Machine-learning estimates, not calculations

Cmcm YGe(001) on C2/m Sr2Ru3O10(100) by surrogate r²SCAN+rVV10 => ideal work of separation (W<sub>sep</sub>) 2.9 J m⁻²